PaOsSn (Pnma, No. 62) by ML-r2SCAN, from the Fermi surface => mean plasma frequency 1.99 eV